Task: estimate the ML-r²SCAN, without spin-orbit coupling, over all directions result for Ca₁₂Bi₇Ge₁₂SbSe₄₈ (R3̄, no. 148).
Answer: average electron effective mass 0.71 mₑ

Task: estimate the ML-r²SCAN+rVV10 result for KRbSe (potassium rubidium selenide) (P2₁/m, no. 11).
Answer: average electron effective mass 0.32 mₑ